Estimates for ideal, clean interfaces

surrogate r2SCAN+rVV10 gives a cubic LaPt2 (111)/cubic LaTe (100) junction a work of separation of 1.73 J/m².
surrogate r2SCAN+rVV10 predicts that a cubic TmMg (110)/cubic Pd3Sn (100) junction has a work of separation of 4.05 J/m².
surrogate r2SCAN+rVV10 gives a tetragonal BiOCl (001)/orthorhombic Ca2SnO4 (010) junction a work of separation of 0.41 J/m².
surrogate r2SCAN+rVV10 predicts that a tetragonal YSi2 (001)/tetragonal PrSF (001) junction (remark: this method failed a lab check: work of separation) has a work of separation of 0.97 J/m².